{"compound": "NaMg2F5", "space_group": "Cmcm", "system": "at 300 K", "method": "ML-r2SCAN meta-GGA", "phonon thermal conductivity κph in grains of size 100 nm [W/mK]": 3.16}
{"compound": "K3Mg16Cd2As13", "space_group": "C2", "system": "at 300 K", "method": "ML-r2SCAN meta-GGA", "phonon thermal conductivity κph in grains of size 100 nm [W/mK]": 0.79}
{"compound": "ZnFePO4", "space_group": "Imma", "system": "absolute temperature 300 K", "method": "ML-r2SCAN+U", "phonon thermal conductivity κph in grains of size 100 nm [W/mK]": 4.4}
{"compound": "RaP2O6", "space_group": "P3m1", "system": "absolute temperature 300 K", "method": "ML-r2SCAN meta-GGA", "phonon thermal conductivity κph in grains of size 100 nm [W/mK]": 1.55}
{"compound": "tripotassium phosphate", "space_group": "P63", "system": "absolute temperature 300 K", "method": "ML-r2SCAN meta-GGA", "phonon thermal conductivity κph in grains of size 100 nm [W/mK]": 0.87}
{"compound": "Mg2HgI6", "space_group": "Pnnm", "system": "absolute temperature 300 K", "method": "ML-r2SCAN meta-GGA", "phonon thermal conductivity κph in grains of size 100 nm [W/mK]": 0.46}
{"compound": "AgCd2AlSe4", "space_group": "Cm", "system": "absolute temperature 300 K", "method": "ML-r2SCAN meta-GGA", "phonon thermal conductivity κph in grains of size 100 nm [W/mK]": 0.60}
{"compound": "defect chalcopyrite magnesium gallium selenide", "system": "absolute temperature 300 K", "method": "ML-r2SCAN meta-GGA", "phonon thermal conductivity κph in grains of size 100 nm [W/mK]": 3.60}
{"compound": "CaBi2SnS6", "space_group": "R3", "system": "absolute temperature 300 K", "method": "ML-r2SCAN+rVV10", "phonon thermal conductivity κph in grains of size 100 nm [W/mK]": 1.04}
{"compound": "scheelite gadolinium niobate", "system": "absolute temperature 300 K", "method": "ML-r2SCAN meta-GGA", "phonon thermal conductivity κph in grains of size 100 nm [W/mK]": 3.12}
{"compound": "Zn2SnS4", "space_group": "I-4", "system": "at 300 K", "method": "ML-r2SCAN+rVV10", "phonon thermal conductivity κph in grains of size 100 nm [W/mK]": 4.5}
{"compound": "CdHg2S3", "space_group": "Cc", "system": "absolute temperature 300 K", "method": "ML-r2SCAN meta-GGA", "phonon thermal conductivity κph in grains of size 100 nm [W/mK]": 0.46}
{"compound": "Sr2ThH8", "space_group": "Immm", "system": "absolute temperature 300 K", "method": "ML-r2SCAN meta-GGA", "phonon thermal conductivity κph in grains of size 100 nm [W/mK]": 6.2}
{"compound": "Ca25Y2NiS25O2", "space_group": "Pc", "system": "at 300 K", "method": "ML-r2SCAN meta-GGA", "phonon thermal conductivity κph in grains of size 100 nm [W/mK]": 2.71}
{"compound": "Mg2In2Se2S3", "space_group": "P-3m1", "system": "absolute temperature 300 K", "method": "ML-r2SCAN+rVV10", "phonon thermal conductivity κph in grains of size 100 nm [W/mK]": 3.16}
{"compound": "Sr4CrRuO8", "space_group": "Pbcm", "system": "absolute temperature 300 K", "method": "ML-r2SCAN meta-GGA", "phonon thermal conductivity κph in grains of size 100 nm [W/mK]": 2.89}